compound  method  remark  threshold-voltage change (ΔV_TH) [V]
amorphous SiO2/HfO2 with a mixed-oxide dipole layer (75% Ta, 25% La)  ML-r2SCAN  a learned potential made the glass; this method failed a lab check; the HfO2 is largely crystalline  -0.264
amorphous SiO2/HfO2 with a mixed-oxide dipole layer (75% V, 25% Sm)  ML-r2SCAN  a learned potential made the glass; this method failed a lab check; the HfO2 is largely crystalline  -0.259